Estimated by a model fitted to DFT

Crystal & Space group & System & Theory & Remark & Result \\
\hline
4H-SiC & - & Al on Si's site next to interstitial Fe & surrogate HSE06 & shallow levels aren't counted & transition level above valence band (0/-1) 2.72 eV \\
monoclinic HfO2 & P21/c & F interstitial beside Cd substituting for Hf & ML-HSE06 & - & binding energy with pair and constituents neutral 1.12 eV \\
θ-Al2O3 & C2/m & Mg substituting for Al paired with Ta replacing an Al atom & ML-estimated HSE06 & - & reaction energy gain for Mg_Al(-1) + Ta_Al(+2) → Mg_Al–Ta_Al(+1) 1.11 eV \\
TiSi2 & - & Sr_Ti with a neighbouring V_Ti, C54 & ML-predicted r2SCAN & - & rate-limiting migration barrier 3.85 eV \\
2H-WSe2 & P63/mmc & interstitial Fe paired with the B-on-W substitution at nearest-neighbour distance & surrogate HSE06 & - & neutral-state association energy 2.93 eV \\
monoclinic Ga2O3 & - & Be at an interstitial site directly beside one Ga atom in an interstitial position & ML-estimated HSE06 & - & complex binding energy for total charge +1 0.72 eV \\
rutile SnO2 & P42/mnm & complex of Hf replacing a Sn atom and a Na atom at an interstitial site & estimated HSE06 & - & binding energy (positive if they attract) (Hf_Sn(0) + Na_i(+1) → Hf_Sn–Na_i(+1)) 0.12 eV \\
alpha-GaN & - & extra, interstitial Ga atom beside Sr on the Ga site & estimated HSE06 & - & binding energy (positive if they attract) (between neutral defects) 3.54 eV \\
m-ZrO2 & - & Ge at a site normally held by Zr and Mo on the Zr sublattice side by side & ML-estimated HSE06 & shallow levels aren't counted & CBM-referenced depth of ε(0/-2) 1.49 eV \\
rhombohedral LaAlO3 & - & As on interstitial sites [+1] & ML-predicted HSE06 & - & migration barrier 1.34 eV \\
Si & - & substitutional K neighboring vanadium in an interstitial position & ML-estimated HSE06 & - & binding energy (positive if they attract) (Fermi level at mid-gap) 1.86 eV \\
quartz-type GeO2 & - & nearest-neighbor pair of a Fe interstitial and B on the Ge site & ML-HSE06 & - & charge-conserving binding energy for B_Ge(-1) + Fe_i(0) → B_Ge–Fe_i(-1) 0.44 eV \\